formula & symmetry & system & method & result \\
\hline
BeCa2GeSiO7 & P21 & oxygen vacancy hopping, ion charge: -2, path: the easiest & ML-HSE06 on a learned potential's paths & migration barrier Em 0.63 eV \\
InN(11-20) on CdSnP2(101) & - & - & ML-r2SCAN+rVV10 with HSE06 band edges & ΔEv (film relative to the substrate) -0.79 eV \\
(10-14)-oriented CeKSe2 surface & R-3m & - & ML-r2SCAN+rVV10 & surface energy γ 0.47 J m-2 \\
Sn2Te3 & P-3m1 & - & ML-r²SCAN & bulk modulus B 22.8 GPa \\